Estimates, from a fitted model

# ML-estimated Young's modulus E [gigapascals]
Ru8Sc, 340
LiNb, 58
Al4Pt9 (P-43m), 210
Rb2.97Fe0.03C11H9N3, 17
HfTaNbAlVC5, 410
HfZr4WN4, 330
TiNiPt, 220
AsTi0.8V0.2, 180
Nb5Si, 230
Ti0.03V0.97C (Fm-3m), 450
FeNbV (Im-3m), 220
Sm4MnTe, 67
Ta0.33Fe0.325Ni0.01Al0.335, 250
CoGe0.05Si0.95, 280
Ti2AgC, 170
Ti0.97Cr0.03C0.91, 460
PGa2, 100
PrSnPd2, 65
Bi2GeS5 (P21/c), 48
K5MnGa3Si3Se14, 30
Y2Cr2Si3, 170
LaAl0.23Ni4.77, 160
Ba0.6Eu0.4ErCuS3, 90
Ca6InN5, 100
Be0.94Te0.06 (P63/mmc), 250
NiIr2O5, 170
Sm2Ti8Mn3S25, 72
ErSi2B2, 220
MgNi, 100
Ta0.33Fe0.45Ga0.0176Al0.2024, 270
AgSbTa2, 130
In3CuGe10S5, 58